Surrogate-model predictions

gold(111) (Fm-3m) on MgPdF6(0001) (R-3); ML-estimated r2SCAN+rVV10 (remark: this method failed a lab check: work of separation); work of separation 0.95 J/m²
platinum silicide (101) (Pnma) on Li2CeP2(0001) (P-3m1); ML-estimated r2SCAN+rVV10 (remark: this method failed a lab check: work of separation); work of separation 1.22 J/m²
silicon(100) (Fd-3m) on Ga2AsP(001) (P-4m2) [zincblende (100)]; ML-estimated r2SCAN+rVV10; work of separation 1.8 J/m²
Im-3m Ta(110) on I4/mmm In(101); ML-estimated r2SCAN+rVV10; work of separation 2.82 J/m²
SrAg5(0001) (P6/mmm) on nickel monoaluminide (110) (Pm-3m); ML-estimated r2SCAN+rVV10; work of separation 2.2 J/m²
NdMg2(110) (Fd-3m) on Nb3Se4(10-10) (P6_3/m); ML-estimated r2SCAN+rVV10; work of separation 1.76 J/m²
cesium dichloroiodide (12-32) (R-3m) on lead iodide (0001) (P6_3mc); ML-estimated r2SCAN+rVV10; work of separation 0.15 J/m²
P21/c MoO2(10-1) on R-3c TeO3(0001); ML-estimated r2SCAN+rVV10 (remark: this method failed a lab check: work of separation); work of separation 4.04 J/m²